Si channel with an amorphous Mg$_{0.7}$Ge$_{0.3}$O$_{1.3}$ dielectric by ML-r²SCAN with hybrid band edges (remark: a learned potential made the glass; this method failed a lab check) → conduction band offset (CBO, Mg$_{0.7}$Ge$_{0.3}$O$_{1.3}$ minus Si) 0.98 eV